Surrogate-model predictions

crystal  method  interface separation energy [J/m^2]
orthorhombic NiSi(011) on monoclinic TiO(20-1)  ML-r2SCAN+rVV10  2.29
tetragonal Zr2Ni(101) on trigonal Sc2C(01-11)  ML-r2SCAN+rVV10  2.59